Surrogate-model predictions

According to estimated HSE06, Ga on W's site next to interstitial H in 2H-WS2 (P63/mmc) has a binding energy E_b (Ga_{W}^{2-} + H_{i}^{0} → (Ga_{W}-H_{i})^{2-}, positive means attraction) of 1.62 eV.
According to estimated HSE06, the In–Sn complex (In_{Al}–Sn_{Al}) in wurtzite AlN (P63mc) (remark: shallow levels aren't counted) has a (1+/1−) charge transition level above the VBM of 4.44 eV.
According to ML-predicted HSE06, the Lu–vacancy complex (Lu_{Hf}–V_{Hf}) in HfO2 (Pca21) has a binding energy E_b (Fermi energy at the conduction band edge, positive means attraction) of -0.48 eV.
At the estimated r2SCAN level, S_{i} migration in CdTe (F-43m) (zinc-blende, 2- charge state) shows a migration barrier of 1.07 eV.
According to ML-estimated r2SCAN, Te migration by the interstitial mechanism in BeO (P63mc) (wurtzite, charge +2) has a migration barrier of 2.01 eV.
According to ML-predicted HSE06, I_{i} migration in SiC (F-43m) (3C, 1- charge state) has a migration barrier of 2.16 eV.
At the ML-predicted HSE06 level, the W–N complex (W_{Ge}–N_{i}) in argutite (GeO2) (remark: shallow levels aren't counted) shows a (4+/3+) charge transition level above the VBM of 0.05 eV.
According to ML-estimated HSE06, Al on Ga's site next to a vacancy of Ga in zinc-blende GaAs (F-43m) has a binding energy E_b (Al_{Ga}^{0} + V_{Ga}^{1-} → (Al_{Ga}-V_{Ga})^{1-}, positive means attraction) of 0.06 eV.
At the surrogate HSE06 level, the As–Hf complex (As_{O}–Hf_{Si}) in alpha-quartz SiO2 shows a binding energy E_b (Fermi energy at the conduction band edge, positive means attraction) of 0.41 eV.
According to ML-predicted HSE06, a vacancy of Al next to interstitial Mn in zinc-blende AlAs (F-43m) has a binding energy E_b (V_{Al}^{0} + Mn_{i}^{1+} → (V_{Al}-Mn_{i})^{1+}, positive means attraction) of 1.72 eV.
At the ML-HSE06 level, the Te–vacancy complex (Te_{N}–V_{Ga}) in wurtzite GaN (P63mc) shows a binding energy E_b (Fermi energy at the conduction band edge, positive means attraction) of 3.74 eV.
At the ML-estimated HSE06 level, the Sc–Zr complex (Sc_{Hf}–Zr_{i}) in ordered Hf0.5Zr0.5O2 (Pc) (an ordered alloy) shows a binding energy E_b (neutral pair from neutral constituents, positive means attraction) of 4.27 eV.
At the estimated HSE06 level, Li on Ti's site next to S on O's site in rutile TiO2 (P42/mnm) (remark: shallow levels aren't counted) shows a (1−/3−) charge transition level above the VBM of 1.83 eV.
According to ML-predicted r2SCAN, V_{In}-mediated Na_{In} diffusion in In2O3 (Ia-3) (bixbyite, 5- charge state) has a migration barrier of 1.93 eV.
According to estimated r2SCAN, V_{Zr}-mediated Zn_{Zr} diffusion in ZrO2 (P21/c) (monoclinic, 6- charge state) has a migration barrier of 2.1 eV.
According to surrogate HSE06, the Nb–Sn complex (Nb_{Ga}–Sn_{Ga}) in monoclinic Ga2O3 has a binding energy E_b (neutral pair from neutral constituents, positive means attraction) of 0.02 eV.
According to surrogate HSE06, substitutional As on the O site paired with vanadium in an interstitial position in zincite (ZnO) (remark: shallow levels aren't counted) has a (1+/0) charge transition level above the VBM of 2.45 eV.
According to ML-estimated HSE06, the Ag–N complex (Ag_{Si}–N_{i}) in diamond cubic Si (Fd-3m) (remark: shallow levels aren't counted) has an acceptor ionization energy (0/1−) of 0.78 eV.
At the ML-predicted HSE06 level, Mo on B's site next to a vacancy of As in cubic BAs (F-43m) shows a binding energy E_b (Mo_{B}^{0} + V_{As}^{1-} → (Mo_{B}-V_{As})^{1-}, positive means attraction) of 2.93 eV.
At the estimated HSE06 level, C on O's site next to Li on Al's site in theta-Al2O3 (C2/m) shows a binding energy E_b (C_{O}^{4+} + Li_{Al}^{1-} → (C_{O}-Li_{Al})^{3+}, positive means attraction) of 5.78 eV.
According to ML-estimated HSE06, the C–Na complex (C_{Si}–Na_{Si}) in beta-Si3N4 (remark: shallow levels aren't counted) has an acceptor ionization energy (0/1−) of 1.32 eV.
At the surrogate HSE06 level, the N–Re complex (N_{O}–Re_{La}) in A-type La2O3 (remark: shallow levels aren't counted) shows a (5+/4+) charge transition level above the VBM of 1.52 eV.
According to estimated HSE06, the Al–Mn complex (Al_{Ga}–Mn_{In}) in CuAu-I ordered In0.5Ga0.5As (P-4m2) (an ordered alloy) (remark: shallow levels aren't counted) has a (0/1−) charge transition level below the CBM of 0.44 eV.
At the ML-HSE06 level, the Al–K complex (Al_{B}–K_{i}) in h-BN (P63/mmc) (remark: shallow levels aren't counted) shows a (1+/1−) charge transition level above the VBM of 3.77 eV.